ML-r2SCAN gives amorphous Se81Ta16Sc3 oxide (remark: a learned potential made the glass) a predicted gap with tail states of 3.1 eV.